Approximate values from a learned model for materials that may not exist:

crystal, symmetry, case, method, remark, result
amorphous Ca88Mg7Bi5, -, -, ML-r2SCAN meta-GGA, a learned potential made the glass; the modulus is about 15% above a fully relaxed glass's, modulus of elasticity 18.2 GPa
BiIn4NbO13Te, "P21/c, No. 14", -, ML-HSE06 hybrid DFT, -, predicted E_gap 3.41 eV
Br4CdCsK, "P21, No. 4", -, ML-r2SCAN meta-GGA, -, ε∞ (r2SCAN) 2.83
Y3Mg2TaN6, C2/m, (30-1) surface, ML-r2SCAN meta-GGA, -, ionization potential 3.61 eV